Task: estimate the ML model of a dielectric-dependent hybrid + SOC result for the junction between β-(Al0.125Ga0.875)2O3 and β-(In0.625Bi0.375)2O3 grown on β-Ga2O3(−201) (remark: this method failed a lab check).
Answer: barrier height for holes going from the first layer to the second layer -1.15 eV

Task: estimate the ML-r2SCAN+rVV10 result for the NbZr2Te2 homobilayer (remark: this method failed a lab check).
Answer: reversible work of separation per unit interface area 0.413 J/m2